Approximate values: calculated results with some random noise added.

With the approximate HSE06 functional, the (+/2+) charge transition level above the VBM for lanthanum incorporated on the zirconium sublattice adjacent to titanium incorporated on the zirconium sublattice in baddeleyite (zirconium(IV) oxide) (remark: the host may rearrange around La_Zr–Ti_Zr(+1); the host may rearrange around La_Zr–Ti_Zr(+2)) works out to about 0.3 eV.
The short answer is that the approximate dielectric-dependent hybrid + SOC conduction-band offset (second layer minus the first layer) for β-(Al0.75In0.25)2O3/β-(Al0.25Ga0.75)2O3 grown on β-Al0.5Ga1.5O3(−201) is -0.82 eV.
Applied to oxygen on a lattice site adjacent to tin on a lattice site in cubic diamond (carbon), approximate HSE06 gives the binding energy E_b (energy cost of separating the pair) for neutral pair from neutral constituents as about 3.9 eV.
Method: approximate r2SCAN; property: ΔE_seg (In0.25Ga0.75As bulk → interface); structure: interfacial Si occupying Ga or In lattice sites in the In0.25Ga0.75As/GaAs(001) heterostructure (at a coverage of 0.78 × 10¹⁴ atoms cm⁻²); value: 0.09 eV.
With exchange and correlation described by approximate r2SCAN, the energy difference ΔE for Si-site substitution in bulk-like Si, measured from the main interface site for Sb in place of Ge or Si at the interface of Si0.75Ge0.25 on Si(001) (1.69×10¹⁴ per cm²) (remark: the alloy is an ordered stand-in) is 0.0 eV.
Checked the approximate r2SCAN highest saddle-point energy for solute jumps for V_Nb-mediated Ru_Nb diffusion in bcc columbium and got 1.5 eV.
Q: What is the approximate r2SCAN energy of segregation from the silicon interior to the interface for Mg in place of Ge or Si at the interface of Si0.5Ge0.5 on Si(110) (1.19×10¹⁴ per cm²) (remark: another sort of site lies lower; the alloy is an ordered stand-in)? A: -0.5 eV.
For calcium incorporated on the aluminum sublattice adjacent to silicon incorporated on the aluminum sublattice in w-aluminium nitride, the binding energy E_b (energy cost of separating the pair) for Ca_Al^{0} + Si_Al^{+} → (Ca_Al-Si_Al)^{+} expected from approximate HSE06 is about -0.21 eV.
The short answer is that the approximate r2SCAN ΔE_seg (In0.5Ga0.5As bulk → interface) for Mg in place of Al, Ga or In at the interface of In0.5Al0.5As on In0.5Ga0.5As(001) (0.72×10¹⁴ per cm²) is about 0.11 eV.
Approximate HSE06 puts the binding energy E_b (energy cost of separating the pair) for neutral pair from neutral constituents for nitrogen incorporated on the oxygen sublattice adjacent to an oxygen-site vacancy in cubic yttrium sesquioxide (Ia-3, cubic) at 2.3 eV.
With the approximate HSE06 + SOC functional, the conduction-band offset (second layer minus the first layer) for In0.5Al0.5As0.125P0.875/AlAs grown on GaAs(001) works out to -0.06 eV.
The predicted valence-band offset (first layer minus the second layer) for ZnMgTe (18.75% Zn)/MgTe grown on CdTe(001), using approximate HSE06 + SOC, is about 0.18 eV.
Approximate HSE06 | fluorine incorporated on the oxygen sublattice adjacent to an oxygen-site vacancy in sinoite (disilicon dinitride oxide) (remark: at or just beyond a band edge in HSE06) | (3-/2-) charge transition level below the CBM | about -0.18 eV
For the conduction-band offset (film minus the substrate) of a pyrochlore La2Zr2O7(110)/rhombohedral SnSb2Te4(0001) stack, approximate r²SCAN+rVV10 with HSE06 band edges yields 3.29 eV.
